Estimates, from a fitted model

Columns: ML-estimated band gap [eV]; ML-estimated Young modulus [GPa]
LiSrF3 11.03 111
CrAgK2S4 1.49 24.5
EuLu0.98Ga0.02CuSe3 1.80 70
AlDy3Se6 2.20 72
Zn0.6Ba0.4HgSe2 1.54 49.3
Sr3Bi0.86Sb0.2N0.97O0.05 0.88 87
Mg0.3Cr2.7O4 3.08 221
NiTl2C2O6 3.38 55
Ge0.63Te0.2Pb0.8Se0.37 0.48 41.3
Zn0.33Mn0.67Ga2Se4 2.46 57
Mg0.09Zn0.91O 3.44 116
CuCd1.8Zn0.2InSe4 [F-43m] 1.13 51
SiAgSbS 1.55 54
Al2Cu0.24Zn0.76O4 3.82 262
CdSrNa2Te3 2.18 36.5
Ag2RbAsS4 2.43 34.2
CrB2Sr6O12 2.50 86
Lu2O5S2Zr2 3.28 181
Tm0.97Bi0.03AgTe2 1.12 56
BiCuSeCl2 1.19 44.6
Sr4Co0.8Fe0.2SbO8 1.88 141
KEr0.96Y0.04S2 3.94 75
InSe8V4 0.18 84
Na1.7Li0.3MoO4 4.47 67
Cs3RbSe2 3.13 15.1
Li1.21Cu0.79ZnSnS4 [I-4] 2.00 63
Cu0.9Ag0.1I 2.95 36.7
GaIn4Mg9P6As5 1.50 75
Ba2EuAs2 0.92 51
ZnMnSm6S12 2.08 84
Hg4OI6 2.14 18.5
Ba2Bi0.75AsSb0.25Se5 1.21 46.4